| formula | symmetry | method | result |
|---|---|---|---|
| GdCuIn | P-62m, No. 189 | ML-r2SCAN | lateral contraction ratio ν 0.285 |
| TlVTeO6 | Ima2 | ML-r2SCAN+U | predicted Eg^dir 2.27 eV |